Properties predicted by machine learning for possibly hypothetical materials (not calculations).

Compound & Symmetry & Theory & Static dielectric constant κ \\
\hline
barium vanadium oxide BaV$_{3}$O$_{7}$ & C2/m & ML-r²SCAN, with HSE06's ε∞ & 12.3 \\
Cs$_{3}$GeF$_{7}$ & P4/mbm & ML-r2SCAN meta-GGA & 8.0 \\
WCrLa$_{3}$O$_{6}$S$_{3}$ & P6$_{3}$/m & ML-r²SCAN and HSE06 & 20.5 \\
NiGeB$_{2}$S$_{6}$ & R-3 & ML-r²SCAN+U and HSE06 & 12.0 \\
C$_{19}$H$_{13}$N$_{3}$ & P-1 & ML-r²SCAN and r²SCAN+rVV10 & 4.05 \\
KAlSe2 & I4/mcm & ML-r2SCAN meta-GGA & 7.8 \\
In$_{3}$Al$_{3}$Ca$_{3}$Ge$_{2}$O$_{16}$ & Cmcm & ML-r²SCANh & 10.6 \\
rubidium lithium chromium oxide RbLiCrO$_{4}$ & Cc & ML-r2SCAN meta-GGA & 5.80 \\
yttrium aluminum gallium antimonide YAlGa$_{6}$Sb$_{8}$ & I-42m & ML-r²SCAN+rVV10 & 17.1 \\
lanthanum calcium zirconium oxide La$_{2}$CaZrO$_{6}$ & P2$_{1}$/c & ML-HSE06 hybrid DFT & 30.7 \\
Li5NiO4 & Aea2 & ML-r²SCAN+U & 8.5 \\
MnZnSn3MoO8 & Cc & ML-r²SCAN and r²SCAN+rVV10 & 17.7 \\
copper iridium tantalum oxide CuIrTaO$_{6}$ & P4$_{2}$nm & ML-r²SCAN and HSE06 & 35.9 \\
NbBaO$_{2}$N & R3 & ML-r2SCAN meta-GGA & 41.7 \\
OsSbS & Fdd2 & ML-r²SCAN and r²SCAN+rVV10 & 22.5 \\
YTaNbInO8 & P1 & ML-PBEsol+U & 29.0 \\